Estimates from a network trained on simulations for materials that may not exist (not first-principles results).

Calculations on Cr in the Pd matrix (T = 600 K) with ML-DFT (r2SCAN) yield a free energy of segregation to grain boundaries of -0.06 eV.
With ML-DFT (r2SCAN), we obtain for Au in the Al matrix (T = 650 K) a free energy of segregation to grain boundaries of -0.44 eV.
Calculations on Li in Mo at 650 K with ML-DFT (r2SCAN) yield a free energy of segregation to grain boundaries of -0.58 eV.
With ML-DFT (r2SCAN), we obtain for Bi in the Pt matrix (T = 650 K) a free energy of segregation to grain boundaries of -0.70 eV.